Estimates for ideal, clean interfaces

According to ML-r2SCAN+rVV10, MgTiO3 (0001) with a BaMg2As2 (0001) overlayer has a work of separation of 1.24 J/m².
At the ML-r2SCAN+rVV10 level, TiSe (10-10) with a Nb3B2 (100) overlayer shows a work of separation of 2.25 J/m².
At the ML-r2SCAN+rVV10 level, GdAlO3 (110) with a Ta2C (0001) overlayer (remark: this method failed a lab check: work of separation) shows a work of separation of 2.12 J/m².
According to ML-r2SCAN+rVV10, CeO2 (111) with a CoB (001) overlayer (remark: this method failed a lab check: work of separation) has a work of separation of 1.84 J/m².
According to ML-r2SCAN+rVV10, InBr (010) with a BeSe (100) overlayer has a work of separation of 0.45 J/m².
According to ML-r2SCAN+rVV10, orthorhombic BiVO4 (010) with a ferroelectric orthorhombic HfO2 (100) overlayer has a work of separation of 1.79 J/m².
At the ML-r2SCAN+rVV10 level, Pnma Ni2Si(001) on P63/mcm Mn5Ge3(10-10) shows a work of separation of 3.17 J/m².
According to ML-r2SCAN+rVV10, CaTiO3 (010) with a LaCuO3 (01-12) overlayer (remark: this method failed a lab check: work of separation) has a work of separation of 3.09 J/m².
At the ML-r2SCAN+rVV10 level, BeO (0001)A with a TiSe2 (0001) overlayer (remark: this method failed a lab check: work of separation) shows a work of separation of 0.3 J/m².
At the ML-r2SCAN+rVV10 level, SrF2 (110) with a BaMoO3 (110) overlayer (remark: this method failed a lab check: work of separation) shows a work of separation of 0.87 J/m².
According to ML-r2SCAN+rVV10, Ir (111) with a RuO2 (110) overlayer has a work of separation of 2.09 J/m².
At the ML-r2SCAN+rVV10 level, CaF2 (111) with an In (110) overlayer (remark: this method failed a lab check: work of separation) shows a work of separation of 0.27 J/m².
According to ML-r2SCAN+rVV10, P6/mmm YCu5(11-21) on Fm-3m Pd(111) has a work of separation of 4.12 J/m².
At the ML-r2SCAN+rVV10 level, BiSe2 (100) with an YPt3 (110) overlayer (remark: this method failed a lab check: work of separation) shows a work of separation of 2.61 J/m².
According to ML-r2SCAN+rVV10, SrS2 (112) with a ZrAl3 (101) overlayer (remark: this method failed a lab check: work of separation) has a work of separation of 1.77 J/m².
At the ML-r2SCAN+rVV10 level, I41/amd Sn(110) on Pm-3m Na3OCl(110) (remark: this method failed a lab check: work of separation) shows a work of separation of 0.63 J/m².